tetragonal YOs2Ge2 (I4/mmm, no. 139) by ML-DFT-r2SCAN → compression modulus 163 GPa
monoclinic Mg8Tl6AlRuF16 (Cm, no. 8) by ML-r2SCAN+rVV10 → compression modulus 66 GPa
tetragonal Ba2Sn2Bi5 (P4/mmm, no. 123) by ML-r2SCAN+rVV10 → compression modulus 42.9 GPa
monoclinic manganese(II) niobate (MnNb2O6) (C2/m, no. 12) by ML-r2SCAN+U+rVV10 → compression modulus 135 GPa